Properties predicted by machine learning for possibly hypothetical materials (not simulated directly).

Calculations on intermetallic Hf<sub>2</sub>Al in I4/mcm with ML-r2SCAN yield a resistivity at 300 K of 48 μΩ cm.

Calculations on a (0001)-oriented surface of vanadium technetium oxide V<sub>4</sub>Tc<sub>2</sub>O<sub>17</sub> in P321 with ML-r2SCAN yield an ionization potential of 8.72 eV.

With ML-r2SCAN+rVV10 with HSE06 band edges, we obtain for Ga(010) on ZnWO4(010) (wolframite structure) an electron barrier of 0.47 eV.

With ML-r2SCAN with HSE06 band edges, we obtain for the Ni<sub>3</sub>B/Si(110) contact (remark: this method failed a lab check) an electron barrier of 0.55 eV.

Calculations on intermetallic BaCoZnGa<sub>2</sub> in Pm with ML-r2SCAN yield a formation energy of -0.27 eV/atom.

Calculations on glassy Al<sub>0.62</sub>Ta<sub>0.25</sub>Mg<sub>0.13</sub>O<sub>1.685</sub> with ML-r2SCAN (remark: a learned potential made the glass) yield a formation energy of -3.05 eV/atom.

Calculations on substitutional aluminum on the silicon site (AlSi) in ruthenium silicide RuSi in P2<sub>1</sub>3 with ML-HSE06 (remark: further charges may be stable) yield a transition level above valence band (0/-1) of 0.01 eV.

With ML-r2SCAN, we obtain for intermetallic SrLaGa<sub>10</sub>Fe in R-3m an estimated band gap of 0.00 eV.

With ML-RPBE, we obtain for the (0001) surface of ZnTiO3 in R-3 an adsorption energy of OH by RPBE of 2.08 eV.

With ML-r2SCAN+rVV10, we obtain for a (010)-oriented surface of cesium mercury iodide Cs<sub>2</sub>HgI<sub>4</sub> in P2<sub>1</sub>/m (from the bulk band edges) an ionization potential of 6.03 eV.

With ML-r2SCAN with HSE06 band edges, we obtain for substitutional chlorine on the oxygen site (ClO) in Br<sub>2</sub>CaO<sub>6</sub> in Fdd2 (remark: further charges may be stable) a transition level above valence band (+1/0) of 2.63 eV.

Calculations on the interface between Cu(111) and LaInO<sub>3</sub>(001) with ML-r2SCAN+rVV10 (remark: this method failed a lab check) yield a work of separation of 1.40 J/m².

With an ML model of the study of adsorption in HSE06 (starting from r2SCAN's structures), we obtain for a (01-12)-oriented surface of CeO<sub>12</sub>Rb<sub>2</sub>Te<sub>3</sub> in R-3m an adsorption energy of OH by HSE06 of 1.48 eV.

With ML-r2SCAN, we obtain for amorphous SiO<sub>2</sub>/HfO<sub>2</sub> with a mixed-oxide dipole layer (75% Ba, 25% Ti) (remark: a learned potential made the glass; this method failed a lab check; the HfO2 is largely crystalline) a threshold shift of -1.120 V.

Calculations on a silicon interstitial defect (Si<sub>i</sub>) in tungsten selenide WSe<sub>2</sub> in P6<sub>3</sub>/mmc with an ML model of the study of a defect (r2SCAN+rVV10, against HSE06's band edges) (remark: further charges may be stable) yield a defect's formation energy in mid-gap, under the growth that favours it of 3.63 eV.

Calculations on a (10-1)-oriented surface of sodium palladium oxide Na<sub>2</sub>PdO<sub>3</sub> in C2/m with ML-r2SCAN+rVV10 yield an ionization potential of 4.61 eV.